Machine-learned estimates follow: all values approximate what the named method would give, and none is a calculation or measurement. Some random noise has been added.

The ML-predicted r2SCAN+rVV10 result for the film-substrate work of separation (including relaxation, with the impurity remaining on the surface where it is more stable) of K(110) bonded to TiC(110) (rock salt structure) with 9.3 atoms/nm² of N in between (remark: this method has passed no lab check, and failed one on pairs that react) is 1.60 J/m².
Q: What is the ML-predicted r2SCAN+rVV10 impurity-modified work of separation for the Cu(111)/Si-ended W5Si3-type W5Si3(110) interface with 0.17 ML of Cl (remark: this method has passed no lab check, and failed one on pairs that react)? A: about 1.07 J/m².
[ML-predicted r2SCAN+rVV10] The relaxed work of separation (impurity left on the energetically preferred surface) for Nb(110)/rock salt-type NaCl(110) with 1/4 ML of S between film and substrate (remark: this method failed a lab check: a work of adhesion's change between two substrates) is 0.65 J/m².
With ML-predicted r2SCAN+rVV10, the impurity-modified work of separation for the Mg(0001)/Ti2N(111) (anti-rutile structure) junction incorporating 10.9 Zr atoms per square nanometre (remark: this method has passed no lab check, and failed one on pairs that react) is 2.11 J/m².
The ML-predicted r2SCAN result for the relaxed separation work of In(101) on MoB2(10-14) (rhombohedral MoB2 structure) with 6.4 atoms of F per square nanometre where the two meet (remark: not checked against measurements) is 0.8 J/m².
As for Ni(111) deposited over H at 0.12 monolayer coverage on LaInO3(100) (orthorhombic perovskite structure) (remark: not checked against measurements), the relaxed adhesion energy (work per area to split the interface, minimized over which surface keeps the impurity) with ML-predicted r2SCAN comes out at 1.24 J/m2.
For the work of separation (relaxed, with the impurity staying on whichever surface gives the lower energy) for W(110) bonded to B-type pentoxide-type Nb2O5(111) with 0.86 ML of H in between (remark: this method failed a lab check: a work of adhesion's change between two substrates), the ML-predicted r2SCAN+rVV10 value is about 0.7 J/m2.
ML-predicted r2SCAN puts the relaxed separation work for the Nb(110)/CrB-type NbB(111) stack with 2.4 atoms of Zr per square nanometre between the layers (remark: not checked against measurements) at 3.2 J/m².
Checked the ML-predicted r2SCAN relaxed interfacial work of separation for Ga(010) in contact with SiC(11-20) (4H structure) across an interface containing Mg at 14.0 atoms per nm² (remark: not checked against measurements) and got 1.5 J/m².
ML-predicted r2SCAN predicts the relaxed film-substrate work of separation for an overlayer of Pt(111) on andalusite-type Al2SiO5(101) with 12.0 atoms/nm² of Zr at the buried interface (remark: not checked against measurements) to be 0.2 J/m2.
If ML-predicted r2SCAN is used for the Sb(0001)/β-gallia-type Al2O3(100) junction incorporating 9.2 atoms of F per square nanometre (remark: not checked against measurements), the resulting relaxed adhesion energy (work per area to split the interface, minimized over which surface keeps the impurity) is about 0.55 J/m2.
For Nb(110) on scheelite-type LiYF4(101) with 12.0 Al atoms per square nanometre trapped beneath the film (remark: this method failed a lab check: a work of adhesion's change between two substrates), ML-predicted r2SCAN+rVV10 gives the work of separation as 0.8 J/m2.
For the interfacial work of separation of the interface between Rh(001) and zircon-type ScPO4(100) containing 1.1e15 Cl atoms per square centimetre (remark: not checked against measurements), ML-predicted r2SCAN yields about 0.0 J/m2.
Turning to In(101)/anti-anatase-type Mo2N(100) with F at an areal density of 3.0 nm^-2 between film and substrate (remark: not checked against measurements), the ML-predicted r2SCAN relaxed film-substrate work of separation amounts to about 1.41 J/m2.
The short answer is that the ML-predicted r2SCAN separation energy per unit area (after relaxation, impurity kept on the side that minimizes the energy) for the Sn(100)/calcium hexaboride-type YB6(111) boundary decorated with a sheet density of 4.3e14 S atoms per cm² (remark: not checked against measurements) is 0.2 J/m².
We report the ML-predicted r2SCAN+rVV10 film-substrate work of separation (including relaxation, with the impurity remaining on the surface where it is more stable) for Cd(0001) on V-ended cubic perovskite-type SrVO3(001) with 13.0 atoms/nm² of Cl trapped beneath the film (remark: this method has passed no lab check, and failed one on pairs that react) as 1.3 J/m².
In ML-predicted r2SCAN+rVV10, the work of adhesion (energy per area to part the interface into relaxed surfaces, leaving the impurity where the energy is lower) associated with the Rh(111)/MgF2(101) (rutile structure) interface after the addition of C at an areal density of 8.9 nm^-2 (remark: this method failed a lab check: a work of adhesion's change between two substrates) is 0.7 J/m².
